compound & space group & theory & bulk resistivity at room temperature [μΩ cm] \\
\hline
LuPt2Al & Cmcm, no. 63 & ML-r2SCAN meta-GGA & 20.2 \\
FeIr & Pc, no. 7 & ML-DFT (PBEsol) & 48 \\